monolayer WSSe (Se side down) supported on Ti3C2Cl2; ML-r²SCAN+rVV10; work per unit area to rigidly separate the interface 0.29 J/m²
ZnAlSeS (P3m1); ML-r²SCAN+rVV10; K_0 42.0 GPa
Ca5Ta4O15 (P31); ML-HSE06; predicted energy band gap 5.07 eV
solid solution of cadmium in palladium at a temperature of 450 K; ML-r2SCAN; grain boundary segregation free energy -0.16 eV
K3Rb2In2AsBr20 (Pm); ML-HSE06; predicted energy band gap 2.22 eV
CrCoPt2 (P4/mmm); ML-r2SCAN; shear modulus G 112 GPa
film of ZnF2(100) (P4_2/mnm) on La2O3(0001) (P-3m1); ML-r²SCAN+rVV10 with HSE06 band edges; valence-band offset (ZnF2 minus La2O3) -2.32 eV
Nb3MoScSiB2 (Fmm2); ML-LDA; shear modulus G 139 GPa